Estimated by a model fitted to DFT

ML-predicted r²SCAN+rVV10 gives GdInO3 (10-10)/CsBr (100) a work of separation of 0.51 J/m².
ML-predicted r²SCAN+rVV10 predicts that Pm-3n Nb3Pt(100) on Cmmm Ta5B6(010) has a work of separation of 5.96 J/m².
ML-predicted r²SCAN+rVV10 gives a Ni (111)/Mo-terminated Mo3Si (110) stack (remark: this method has passed no lab check, and failed one on pairs that react) a work of separation of 4.48 J/m².
ML-predicted r²SCAN+rVV10 predicts that Fdd2 Sr3P4(100) on P42/mnm MnO2(100) has a work of separation of 1.63 J/m².
ML-predicted r²SCAN+rVV10 gives Fm-3m Rb2SnCl6(111) on Fm-3m Li2Te(111) a work of separation of 0.27 J/m².
ML-predicted r²SCAN+rVV10 gives Ag (100)/Cu2SiSe3 (010) (remark: this method failed a lab check: work of separation) a work of separation of 1.09 J/m².
ML-predicted r²SCAN+rVV10 predicts that ScAs (100)/CaGeN2 (001) (remark: this method failed a lab check: work of separation) has a work of separation of 1.8 J/m².
ML-predicted r²SCAN+rVV10 gives monoclinic BiVO4 (010)/ZnAl2S4 (100) a work of separation of 0.8 J/m².
ML-predicted r²SCAN+rVV10 gives bcc W (110)/ErSb (100) a work of separation of 2.61 J/m².
ML-predicted r²SCAN+rVV10 predicts that SnO2 (110)/DyCl3 (010) has a work of separation of 0.4 J/m².
ML-predicted r²SCAN+rVV10 predicts that a Ti (0001)/Mo2N (100) stack (remark: this method has passed no lab check, and failed one on pairs that react) has a work of separation of 4.64 J/m².
ML-predicted r²SCAN+rVV10 gives YbSi2 (11-20)/Na2Se (111) (remark: this method failed a lab check: work of separation) a work of separation of 0.57 J/m².
ML-predicted r²SCAN+rVV10 gives BaGeF6 (11-20)/SrO2 (001) a work of separation of 0.43 J/m².
ML-predicted r²SCAN+rVV10 predicts that MoN (10-10)/SrMg (100) has a work of separation of 2.27 J/m².
ML-predicted r²SCAN+rVV10 predicts that BaCu2O2 (001)/CoAsS (100) has a work of separation of 1.24 J/m².
ML-predicted r²SCAN+rVV10 predicts that WC (10-10)/CaAl4O7 (100) (remark: this method failed a lab check: work of separation) has a work of separation of 0.98 J/m².
ML-predicted r²SCAN+rVV10 gives a Pd (111)/Ta2O5 (111) stack (remark: this method failed a lab check: a work of adhesion's change between two substrates) a work of separation of 1.08 J/m².
ML-predicted r²SCAN+rVV10 predicts that TiSe (10-10)/AlSb (110) (remark: this method failed a lab check: work of separation) has a work of separation of 0.58 J/m².
ML-predicted r²SCAN+rVV10 gives Fm-3m Rh(100) on Cmc21 MoP2(111) a work of separation of 4.37 J/m².
ML-predicted r²SCAN+rVV10 predicts that TbAs (100)/LiRhO2 (10-14) (remark: this method failed a lab check: work of separation) has a work of separation of 1.9 J/m².
ML-predicted r²SCAN+rVV10 gives Zr5Te6 (11-20)/Ta2Se3 (10-1) a work of separation of 0.85 J/m².
ML-predicted r²SCAN+rVV10 gives Ba2In2O5 (100)/CdZnTe2 (100) [zincblende (110)] a work of separation of 1.23 J/m².
ML-predicted r²SCAN+rVV10 predicts that PdSi (101)/BaH2 (001) (remark: this method failed a lab check: work of separation) has a work of separation of 1.22 J/m².
ML-predicted r²SCAN+rVV10 predicts that SrCN2 (01-12)/BaSiN2 (010) has a work of separation of 0.51 J/m².